# Estimates from a network trained on simulations for materials that may not exist (not first-principles results)

I41/amd In2S3(001) on P63mc AlN(10-10), fit 4 was studied in ML-r2SCAN+rVV10 (remark: this method failed a lab check), where its work of separation equals 1.39 J/m². CsKGa2O4 (space group Pbca) was studied in ML-r2SCAN+rVV10, where its electron effective mass equals 0.37 electron masses. Within ML-HSE06 + SOC, an In0.4375Al0.5625As/In0.625Ga0.375P heterostructure, pseudomorphic on GaAs(110) (remark: this method failed a lab check) is found to have an electron barrier from the first layer into the second of -0.01 eV. a SrSnO3/K0.5Na0.5Ta0.75Nb0.25O3 heterostructure, pseudomorphic on KNbO3(001) was studied in an ML model of a dielectric-dependent hybrid + SOC (remark: this method failed a lab check), where its hole barrier from the first layer into the second equals -0.55 eV. a cubic BAs(110)/TiO2(100) (P42/mnm) heterostructure was studied in ML-r2SCAN+rVV10 with HSE06 band edges, where its valence offset (film less substrate) equals 2.79 eV. tetragonal Na2AsTe2 (space group P41212, #92) was studied in ML-r2SCAN+rVV10, where its shear modulus equals 9.5 GPa. H in an interstitial position in monoclinic SrMoO4 (space group P21/c, #14) was studied in ML-DD-RSH-CAM (remark: further charges may be stable), where its transition level above valence band (0/-1) equals 6.47 eV. monoclinic In3Co15Ag2Au2S28 (space group P21, #4) was studied in ML-r2SCAN+U (remark: without LO-TO splitting), where its highest zone-center phonon equals 426 cm⁻¹.